{"compound": "SnCr2O5", "space_group": "C2/c", "method": "ML-r2SCAN+U", "mean electron mass [m_e]": 1.42}